At the ML-r²SCAN level, Ba2OSe [Pmn21, #31] (remark: without LO-TO splitting) shows a highest optical phonon frequency at Γ of 319 cm^-1.

According to ML-r²SCAN+rVV10, In2SiSnBi5As4 [P4mm] (remark: without LO-TO splitting) has a highest optical phonon frequency at Γ of 288 cm^-1.

At the ML-r²SCAN level, ordered Cd0.5Zn0.5O [P-4m2, #115] (remark: without LO-TO splitting) shows a highest optical phonon frequency at Γ of 492 cm^-1.

According to ML-r²SCAN, intermetallic BaPt2 [P4332, #212] (remark: without LO-TO splitting) has a highest optical phonon frequency at Γ of 172 cm^-1.

According to ML-r²SCAN, La3MnAlS7 (lanthanum manganese aluminum sulfide) [P63, #173] (remark: without LO-TO splitting) has a highest optical phonon frequency at Γ of 469 cm^-1.

At the ML-r²SCAN level, CuP (copper phosphide) [P63/mmc, #194] (remark: without LO-TO splitting) shows a highest optical phonon frequency at Γ of 364 cm^-1.

According to ML-r²SCAN, GeInS2 [R3m, #160] (remark: without LO-TO splitting) has a highest optical phonon frequency at Γ of 302 cm^-1.

According to ML-r²SCAN+rVV10, intermetallic BaZn2Bi3 [Cc, #9] (remark: without LO-TO splitting) has a highest optical phonon frequency at Γ of 166 cm^-1.

At the ML-r²SCAN level, Cs3ZnO2 (cesium zinc oxide) [P21/c, #14] (remark: without LO-TO splitting) shows a highest optical phonon frequency at Γ of 622 cm^-1.

According to ML-HSE, NaPaO3 (sodium protactinium oxide) [Pm-3m, #221] (remark: without LO-TO splitting) has a highest optical phonon frequency at Γ of 478 cm^-1.

At the ML-r²SCAN+rVV10 level, CH3RbO4Se [P21/c, #14] (remark: without LO-TO splitting) shows a highest optical phonon frequency at Γ of 3372 cm^-1.

According to ML-r²SCAN+rVV10, Bi(HNbO3)(NbO3) [Cm, #8] (remark: without LO-TO splitting) has a highest optical phonon frequency at Γ of 2305 cm^-1.

At the ML-r²SCAN+rVV10 level, Ba2ZrCl8 (barium zirconium chloride) [Fmmm, #69] (remark: without LO-TO splitting) shows a highest optical phonon frequency at Γ of 326 cm^-1.

According to ML-r²SCAN, PdSrF6 [P-31c] (remark: without LO-TO splitting) has a highest optical phonon frequency at Γ of 622 cm^-1.

According to ML-r²SCAN, Zn2ScAlSeS4 [R3m, #160] (remark: without LO-TO splitting) has a highest optical phonon frequency at Γ of 463 cm^-1.

According to ML-r²SCAN, Li7Nb7V2O26 (lithium niobium vanadium oxide) [Cc, #9] (remark: without LO-TO splitting) has a highest optical phonon frequency at Γ of 968 cm^-1.

At the ML-r²SCAN level, RbTlF3 [Pnma] (remark: without LO-TO splitting) shows a highest optical phonon frequency at Γ of 431 cm^-1.

According to ML-r²SCAN+rVV10, Y4Tl6Sb2Te3S9 [C2/m, #12] (remark: without LO-TO splitting) has a highest optical phonon frequency at Γ of 309 cm^-1.

According to ML-HSE, Sr3Ti8ZnTeWO25 [P21/c, #14] (remark: without LO-TO splitting) has a highest optical phonon frequency at Γ of 912 cm^-1.

At the ML-r²SCAN+rVV10 level, BaLaCuSe2S [Cmcm, #63] (remark: without LO-TO splitting) shows a highest optical phonon frequency at Γ of 270 cm^-1.

At the ML-r²SCAN level, Tl4ZrTi2O8 [C2/m] (remark: without LO-TO splitting) shows a highest optical phonon frequency at Γ of 809 cm^-1.

At the ML-r²SCAN level, CsKCr2O7 (cesium potassium chromium oxide) [R3m, #160] (remark: without LO-TO splitting) shows a highest optical phonon frequency at Γ of 1017 cm^-1.

According to ML-r²SCANh, Sr4Hf3O10 (strontium hafnium oxide) [I4/mmm, #139] (remark: without LO-TO splitting) has a highest optical phonon frequency at Γ of 788 cm^-1.

According to ML-r²SCAN, Lu2GeO5 [P21/c, #14] (remark: without LO-TO splitting) has a highest optical phonon frequency at Γ of 853 cm^-1.